1. a-Si0.72Zr0.28O1.13N0.58: ML-r2SCAN with HSE06's shift (remark: a learned potential made the glass; this method failed a lab check) refractive index at 633 nm 1.90
2. non-crystalline Si<sub>22.3</sub>Y<sub>10.2</sub>Bi<sub>5.3</sub>O<sub>51</sub>N<sub>11.2</sub>: ML-r2SCAN with HSE06's shift (remark: a learned potential made the glass; this method failed a lab check) refractive index at 633 nm 1.87
3. amorphous Pd50Ta47Nb3 oxide: ML-r2SCAN with HSE06's shift (remark: a learned potential made the glass; this method failed a lab check) refractive index at 633 nm 2.17
4. a-In2O3-Ga2O3-ZnO (molar ratio 33.3:33.3:33.3): ML-r2SCAN with HSE06's shift (remark: a learned potential made the glass; this method failed a lab check) refractive index at 633 nm 2.03
5. amorphous In63Sn21Ga16 oxide: ML-r2SCAN with HSE06's shift (remark: a learned potential made the glass; this method failed a lab check) refractive index at 633 nm 2.09
6. a-GeO2-ZnO-SiO2 (molar ratio 84:11:5): ML-r2SCAN with HSE06's shift (remark: a learned potential made the glass; this method failed a lab check) refractive index at 633 nm 1.67
7. Bi98C2 amorphous alloy (ρ = 2.349 g/cm³): ML-r2SCAN with HSE06's shift (remark: a learned potential made the glass; this method failed a lab check) refractive index at 633 nm 2.9
8. a-Y2O3–Al2O3–SrO (45.9 mol% Y2O3, 34.2 mol% Al2O3, 19.8 mol% SrO): ML-r2SCAN with HSE06's shift (remark: a learned potential made the glass; this method failed a lab check) refractive index at 633 nm 1.85
9. amorphous In68Si20La12 oxide: ML-r2SCAN with HSE06's shift (remark: a learned potential made the glass; this method failed a lab check) refractive index at 633 nm 1.97
10. a-SiO2–WO3–B2O3 (71.1 mol% SiO2, 27.4 mol% WO3, 1.5 mol% B2O3): ML-r2SCAN with HSE06's shift (remark: a learned potential made the glass; this method failed a lab check) refractive index at 633 nm 1.61
11. a-SiO2–ZrO2–ZnO (52 mol% SiO2, 29 mol% ZrO2, 19 mol% ZnO): ML-r2SCAN with HSE06's shift (remark: a learned potential made the glass; this method failed a lab check) refractive index at 633 nm 1.75
12. a-ZrO2–TiO2–La2O3–SrO (52.7 mol% ZrO2, 22 mol% TiO2, 9.9 mol% La2O3, 15.4 mol% SrO): ML-r2SCAN with HSE06's shift (remark: a learned potential made the glass; this method failed a lab check) refractive index at 633 nm 2.11
13. amorphous Fe57Hf36Sr7 oxide: ML-r2SCAN with HSE06's shift (remark: a learned potential made the glass; this method failed a lab check) refractive index at 633 nm 2.06
14. a-SiO2–ZrO2–B2O3 (75.5 mol% SiO2, 22.4 mol% ZrO2, 2 mol% B2O3): ML-r2SCAN with HSE06's shift (remark: a learned potential made the glass; this method failed a lab check) refractive index at 633 nm 1.60
15. a-ZnO–Al2O3–TiO2 (63.2 mol% ZnO, 29 mol% Al2O3, 7.7 mol% TiO2): ML-r2SCAN with HSE06's shift (remark: a learned potential made the glass; this method failed a lab check) refractive index at 633 nm 1.83
16. a-Al0.38Ba0.24Si0.21La0.17O0.74N0.49: ML-r2SCAN with HSE06's shift (remark: a learned potential made the glass; this method failed a lab check) refractive index at 633 nm 1.96